Surrogate-model predictions

Task: estimate the ML-predicted HSE06 result for Nb substituting for Zn and La substituting for In side by side in InGaZnO4 [P2/m] (an ordered alloy) (remark: shallow levels aren't counted).
Answer: +2/+1 ionization level above the VBM 2.61 eV

Task: estimate the surrogate r2SCAN result for migration of interstitial indium in WS2 [P63/mmc] (bulk 2H, charge +1).
Answer: hopping barrier for long-range diffusion 1.39 eV

Q: What does ML-HSE06 give for a complex of Ta substituting for Y and an Y vacancy in bixbyite Y2O3?
A: The binding energy of the complex formed via Ta_Y(+1) + v_Y(-3) → Ta_Y–v_Y(-2) is 1.21 eV.

Q: What does ML-estimated r2SCAN give for Br in interstitial configuration, q = +3 in AlN [P63mc] (wurtzite)?
A: The long-range migration barrier is 1.93 eV.

Task: estimate the ML-estimated r2SCAN result for Au_C–V_C pair in TaC [Fm-3m] (rock-salt).
Answer: energy barrier for diffusion (excluding formation) 3.94 eV

Task: estimate the ML-estimated HSE06 result for Li in place of one Si atom next to Y at a Si site in β-Si3N4 (remark: shallow levels aren't counted).
Answer: ε(0/-1) referenced to the valence band edge 1.04 eV

Task: estimate the ML-HSE06 result for Cu on Zr's site next to Mg on Zr's site in monoclinic ZrO2.
Answer: binding energy with pair and constituents neutral 1.09 eV

Q: What does ML-estimated HSE06 give for a single Pt atom replacing Si with an extra Cr atom between lattice sites as its nearest neighbour in diamond cubic Si [Fd-3m]?
A: The binding energy (Fermi level at mid-gap) is 1.05 eV.

Q: What does ML-predicted r2SCAN give for As-site Si with an adjacent As vacancy carrying total charge 0 in AlAs (zinc-blende)?
A: The migration energy is 2.54 eV.

Q: What does ML-estimated HSE06 give for the Sr_Ga-V_Sb pair in zinc-blende GaSb [F-43m] (remark: shallow levels aren't counted)?
A: The ε(0/-2) − E_V is 0.59 eV.

Task: estimate the ML-HSE06 result for a nearest-neighbor pair of an oxygen atom at an interstitial site and beryllium at a tungsten site in 2H-WSe2.
Answer: energy gain upon Be_W(-1) + O_i(0) → Be_W–O_i(-1) 0.83 eV

Task: estimate the ML-predicted HSE06 result for N on O's site next to S on O's site in wurtzite ZnO [P63mc].
Answer: binding energy when E_F lies at the conduction band's bottom -0.02 eV

Task: estimate the ML-estimated HSE06 result for a Sc atom occupying a Hf site next to substitutional Si on the O sublattice in Hf0.5Zr0.5O2 in hafnia's polar orthorhombic form, with Hf and Zr in alternate (001) planes (remark: shallow levels aren't counted).
Answer: transition level above valence band (+5/+3) 2.5 eV

Q: What does ML-estimated HSE06 give for the first-neighbour pair formed by Sc at a site normally held by Hf and the As_O substitutional defect in monoclinic HfO2?
A: The pair binding energy for a Fermi level at the host's own trapped hole's level is 1.64 eV.

Task: estimate the ML-HSE06 result for the Pd_C-O_i pair in 4H-SiC (remark: shallow levels aren't counted).
Answer: E_C − ε(+1/0) 1.88 eV

Q: What does ML-HSE06 give for the Y-on-Si substitution in the first coordination shell of substitutional B on the Ge site in zinc-blende SiGe [F-43m] (an ordered alloy)?
A: The pair binding energy at total charge 0 is 0.86 eV.

Q: What does ML-estimated HSE06 give for Ge replacing a Ga atom next to substitutional S on the As sublattice in zinc-blende GaAs?
A: The stabilization energy of the pair in Ge_Ga(+1) + S_As(+1) → Ge_Ga–S_As(+2) is -0.58 eV.

Task: estimate the ML-predicted HSE06 result for the first-neighbour pair formed by Y at a site normally held by Ti and Ga on the Ti sublattice in rutile TiO2.
Answer: Fermi-level-dependent binding energy at mid-gap -0.02 eV

Q: What does ML-r2SCAN give for tungsten migration by the interstitial mechanism in GaN [P63mc] (wurtzite, charge +4)?
A: The migration barrier is 1.54 eV.

Q: What does surrogate HSE06 give for a N interstitial beside an Y_Al substitution in α-Al2O3 (remark: shallow levels aren't counted)?
A: The thermodynamic +3/+2 level above the valence band is 0.36 eV.

Q: What does ML-predicted r2SCAN give for the +1 state of P atom at an interstitial site in rutile GeO2?
A: The migration enthalpy is 1.49 eV.

Task: estimate the ML-HSE06 result for the first-neighbour pair formed by Na on the In sublattice and C at an interstitial site in zinc-blende InP [F-43m].
Answer: binding energy of the +2 complex 1.74 eV

Q: What does ML-HSE06 give for a complex of substitutional Be on the Si sublattice and substitutional C on the O sublattice in α-quartz SiO2?
A: The Fermi-level-dependent binding energy at the conduction band's bottom is -3.37 eV.

Q: What does ML-predicted HSE06 give for a nearest-neighbor pair of an extra, interstitial chlorine atom and an In_Ga substitution in monoclinic Ga2O3 (remark: shallow levels aren't counted)?
A: The 0/-1 level, VBM-referenced is 3.5 eV.

Q: What does estimated HSE06 give for carbon replacing a zirconium atom paired with fluorine substituting for oxygen in zircon-type ZrSiO4?
A: The pair binding energy at total charge -1 is 1.86 eV.

Task: estimate the ML-estimated r2SCAN result for diffusing B interstitials in charge state +3 in cuprite Cu2O.
Answer: migration energy 0.89 eV

Task: estimate the ML-HSE06 result for substitutional W on the Mo site and Y at a site normally held by Mo side by side in bulk 2H-MoS2 (remark: shallow levels aren't counted).
Answer: position of the -1/-2 level above the VBM 0.66 eV

Task: estimate the ML-estimated HSE06 result for a nearest-neighbor pair of an extra, interstitial H atom and an extra, interstitial Co atom in Si2N2O [Cmc21].
Answer: binding energy, neutral complex from neutral partners 3.35 eV

Q: What does estimated HSE06 give for a nearest-neighbor pair of a Li interstitial and Te on the O site in hexagonal La2O3 [P-3m1] (remark: shallow levels aren't counted)?
A: The ε(+5/+3) − E_V is 1.03 eV.

Q: What does ML-predicted r2SCAN give for interstitial Pt atoms [+2] in SnO (tetragonal)?
A: The energy barrier for diffusion (excluding formation) is 1.03 eV.

Task: estimate the ML-predicted HSE06 result for the C_i-Ni_i complex in diamond (remark: shallow levels aren't counted).
Answer: transition level above valence band (0/-1) 3.75 eV

Q: What does ML-predicted HSE06 give for tin migration by the interstitial mechanism in CaF2 [Fm-3m] (fluorite-type, charge +2)?
A: The migration barrier is 1.71 eV.